Approximate values: calculated results with some random noise added.

Approximate r2SCAN+rVV10 with HSE06 band edges puts the CBM of WSeS relative to WSeTe for monolayer tungsten sulfoselenide stacked on monolayer WSeTe at -0.49 eV.
For a system consisting of monolayer bismuth oxychloride stacked on monolayer bismuth telluride, the approximate r2SCAN+rVV10 with HSE06 band edges CBM of BiOCl relative to Bi₂Te₃ is about 0.67 eV.
Within approximate r2SCAN+rVV10 with HSE06 band edges, the CBM of Bi₂Te₂Se relative to In₂Se₃-tet for monolayer Bi₂Te₂Se stacked on monolayer In2Se3-tet comes to -1.29 eV.
Approximate r2SCAN+rVV10 with HSE06 band edges predicts the CBM of PbO relative to HfNBr for monolayer lead(II) oxide stacked on monolayer hafnium nitride bromide to be 2.0 eV.
At the approximate r2SCAN+rVV10 with HSE06 band edges level, the CBM of ZrNBr relative to MoSe₂ for monolayer zirconium nitride bromide stacked on monolayer molybdenum diselenide is -0.72 eV.
Checked the approximate r2SCAN+rVV10 with HSE06 band edges CBM of YOBr relative to WSi₂N₄ for YOBr on WSi2N4 and got 0.39 eV.
The CBM of GaSe relative to WTeS obtained with approximate r2SCAN+rVV10 with HSE06 band edges for monolayer gallium selenide stacked on monolayer WTeS is 1.10 eV.
In this work, the CBM of GaS relative to TiNBr for monolayer gallium(II) sulfide stacked on monolayer titanium nitride bromide at the approximate r2SCAN+rVV10 with HSE06 band edges level is about 1.60 eV.
